Estimates, from a fitted model

# ML-estimated lattice constant a [Å]; ML-estimated bulk modulus [GPa]; ML-estimated T_m [K]; ML-estimated thermal conductivity [W/(m K)]; ML-estimated Young modulus [GPa]
Nd3Mg0.45Zn0.05SiS7 (#173) | 10.41 67 1608 1.01 82
BN3Zn3 (#194) | 4.213 122 1425 7.2 132
ClISr (#129) | 4.919 30.6 981 0.86 34.3
Pb0.98Sn0.02Se (#225) | 6.239 52 1328 1.59 68
Li3Te4V (P-43m) | 7.14 8.5 687 1.86 9.4
LiBa10SrP9 (P42/mnm) | 9.58 39.0 1539 0.91 51
Fe0.25Nd1.75O3 (R-3c) | 8.37 148 2199 2.24 157
CaIr3Si2 (#191) | 5.974 204 2312 28.8 269
CuGaTa (#216) | 4.382 170 1543 19.0 222
DyPd2Si (#225) | 7.55 129 1689 9.7 106
CsNSr3 (#194) | 7.84 12.0 847 5.1 11.4
CDyRh3 (#221) | 4.067 201 1820 6.1 190
AsFeLuO (#129) | 3.812 106 1824 3.46 127
Ge2Mn2Pr (#139) | 4.099 86 1592 3.98 136
Cs3F8Sb (P63mc) | 8.01 18.6 812 0.83 20.7
YbMn2.95Al9.05 (#139) | 9.84 102 1443 9.5 169
Ba2AlTaO6 (I4/m) | 7.70 168 2348 4.36 248
Mn2.7Ge0.3SnN (#221) | 4.087 100 1243 5.6 148
HfFe2B (Fm-3m) | 6.73 208 1898 14.2 288
KNbPd3S9 (#188) | 8.28 27.1 1039 2.57 38.0
Nb2Ge0.12As0.88C (P63/mmc) | 3.283 215 2427 24.8 305
BaCr6S8 (#148) | 7.52 68 1642 1.43 99
AlKTe2 (#140) | 8.66 20.2 1137 1.18 31.0
As2HfRh3 (#191) | 6.267 190 1749 5.9 176
B2CaHfO6 (#161) | 5.338 130 1868 7.5 161
Nd1.9Lu0.1Zr2O7 (#227) | 10.92 164 2509 1.85 220
GdAs0.9Sb0.1 (Fm-3m) | 6.44 78 2334 2.95 114
La4Si4Sm (#92) | 8.74 64 1700 1.23 89
Cs2Zn3GeP4 (I4/mmm) | 4.920 36.9 1348 2.01 62
BeCo1.9Ni0.1As2 (I4/mmm) | 4.252 125 1313 15.3 158
Mn3Cu0.76Zn0.24C0.93 (#221) | 4.041 130 1357 11.0 212
HoCdPd (P-62m) | 7.66 86 1363 18.0 82